Surrogate-model predictions

Calculations on a Mn atom at an interstitial site beside Sc at a Hf site in polar orthorhombic HfO2 with ML-HSE06 yield a pair binding energy for a Fermi level at the conduction band's bottom of -0.12 eV.